Wherever a method is named below, the value is a machine-learned estimate of what it would give, not a calculation or measurement. Some random noise has been added.

The entry for interstitial S next to interstitial Zn in 4H-SiC (P63mc) records the ML-predicted HSE06 association energy (positive means attraction) for neutral pair from neutral constituents as 3.1 eV.
According to ML-predicted HSE06, the binding energy Eb (neutral pair from neutral constituents, > 0 is attractive) for a defect pair of a B interstitial and a Sc self-interstitial in cubic scandium(III) oxide equals -0.3 eV.
The ML-predicted r2SCAN segregation energy per atom (most stable interface position minus a position inside the semiconductor) for Sn at a site normally held by Si where YGe meets Si (110) (remark: an idealized interface) is -0.3 eV.
Entry for one Fe atom in an interstitial position at an interface site in the Ir2Si/Si (110) stack (remark: an idealized interface): ML-predicted r2SCAN interface segregation energy (referenced to the dopant inside the semiconductor, negative if the best interface site attracts it) = about -2.1 eV.
Applied to P occupying one Si site at the Si (100) face beneath a layer of YPd3 (relaxed from COD 1522384) (remark: an idealized interface), ML-predicted r2SCAN gives the solute segregation energy (energy with the dopant at its preferred interface site less that with it in the semiconductor) as about -0.9 eV.
The short answer is that the ML-predicted HSE06 complex binding energy (neutral pair from neutral constituents, energy cost of separating the pair) for a nearest-neighbor Hf_i–H_Ge pair in zinc-blende Si0.5Ge0.5 (an ordered alloy) is 3.0 eV.
The ML-predicted r²SCAN+rVV10 result for the relaxed adhesion energy (work per area to split the interface, minimized over which surface keeps the impurity) of a film of RuAl (110) on TaB (111) (CrB type) with F at a dose of 4.9e14 cm^-2 at the interface (remark: this method has passed no lab check, and failed one on pairs that react) is about 2.2 J m⁻².
Next is the nearest-neighbour pair of a single Fe atom replacing W and the Ru-on-W substitution in monolayer WS2 (remark: all defects neutral), where ML-predicted HSE06 puts the defect-defect binding energy at 1.1 eV.
The value we adopt for the ML-predicted r2SCAN segregation energy (energy change on moving the dopant from inside the semiconductor to its most stable interface site) of Ag at an interstitial site at the interface of YPd3 on Ge (100) (remark: an idealized interface) is about -1.7 eV.
